# Neural-network predictions for possibly hypothetical materials

[ML-r2SCAN+rVV10] NdCsSe4 (space group P4/nbm, No. 125), (113)-oriented surface: surface energy = 0.5 J/m²
[ML-PBEsol] K2Li14Pb3O14 (space group Immm), (011) surface: surface energy = 0.6 J/m²
[ML-r²SCAN] MoPt2O7 (space group C2), (100) surface: surface energy = 0.9 J/m²
[ML-r2SCAN+rVV10] PtBrCl (space group P-1, No. 2), (100)-oriented surface: surface energy = 0.1 J/m²
[ML-PBEsol] NiN (space group Fm-3m), (100) surface: surface energy = 0.9 J/m²
[ML-r²SCAN] CuGa4In3Sc3 (space group P-3m1, No. 164), (0001)-oriented surface: surface energy = 0.7 J/m²
[ML-PBEsol] W7V2N10 (space group P4/mbm, No. 127), (100)-oriented surface: surface energy = 2.5 J/m²
[ML-r2SCAN+rVV10] SnCe4O (space group C2/c), (201) surface: surface energy = 1.1 J/m²
[ML-r2SCAN+U] FeIn2P3O12 (space group P63mc, No. 186), (11-22)-oriented surface: surface energy = 1.0 J/m²
[ML-r²SCAN] TaAcO4 (space group P21/c, No. 14), (010)-oriented surface: surface energy = 0.9 J/m²
[ML-r²SCAN] C16H17NO3S2 (space group P-1, No. 2), (010)-oriented surface: surface energy = 0.0 J/m²
[ML-r²SCAN] RbBiSe2O8 (space group P-3, No. 147), (11-24)-oriented surface: surface energy = 0.2 J/m²
[ML-r²SCAN] RuAuCa2Si2 (space group Fmmm, No. 69), (111)-oriented surface: surface energy = 1.0 J/m²
[ML-r²SCAN] Sc5O2Nb3 (space group R-3m, No. 166), (0001)-oriented surface: surface energy = 1.6 J/m²
[ML-r²SCAN] Be2Si2PAs3 (space group C2, No. 5), (20-1)-oriented surface: surface energy = 1.1 J/m²
[ML-r2SCAN+rVV10] MgAg2Zn (space group Fm-3m), (111) surface: surface energy = 1.3 J/m²
[ML-r²SCAN] RuSc7Mg8F40 (space group C2, No. 5), (20-1)-oriented surface: surface energy = 0.7 J/m²
[ML-r²SCAN] LaTcCo (space group Imma), (101) surface: surface energy = 1.2 J/m²
[ML-r²SCAN] Na2Nb3ReC6 (space group P4mm), (110) surface: surface energy = 1.0 J/m²
[ML-PBEsol] Sc7Ta2Al7 (space group Fmm2), (010) surface: surface energy = 1.6 J/m²
[ML-r²SCAN] Zn2Pr2Pd15 (space group R-3m), (0001) surface: surface energy = 1.4 J/m²
[ML-PBEsol] SnPd2TaZrSb (space group P-4m2, No. 115), (112)-oriented surface: surface energy = 1.7 J/m²
[ML-r²SCAN] Pd8V2Hf (space group C2/m, No. 12), (20-1)-oriented surface: surface energy = 1.9 J/m²
[ML-r²SCAN] Zr11Sb18 (space group I-42d, No. 122), (211)-oriented surface: surface energy = 0.9 J/m²